Machine-learning estimates, not calculations

surrogate HSE06 predicts that Ba on Hf's site next to P on Hf's site in monoclinic HfO2 [P21/c] (remark: shallow levels aren't counted) has a ε(+2/+1) − E_V of 0.5 eV.